Calculated results with some random noise added

Calculations on the Sr–Ca complex (Sr(Zr)–Ca(Zr)) in monoclinic zirconia with approximate DFT-HSE06 (remark: the host may rearrange around Ca_Zr–Sr_Zr(0); the host may rearrange around Ca_Zr(0); the host may rearrange around Sr_Zr(0)) yield an association energy (positive if bound) for (Ca(Zr)-Sr(Zr)) (q = 0) formed from Ca(Zr) (q = 0) + Sr(Zr) (q = 0) of 1.53 eV.
With approximate DFT-HSE06, we obtain for Al on B's site next to O on N's site in h-BN (P63/mmc) a (1+/0) defect level above the top of the valence band of 3.84 eV.
Calculations on C diffusing interstitially in bulk 2H-tungsten diselenide (net charge 0) with approximate DFT-r2SCAN yield an energy barrier for migration within the (0 0 1) plane of 2.08 eV.
Calculations on the O–B complex (O(N)–B(Si)) in sinoite (disilicon dinitride oxide) with approximate DFT-HSE06 yield an association energy (positive if bound) for Fermi level at the valence band maximum of 0.62 eV.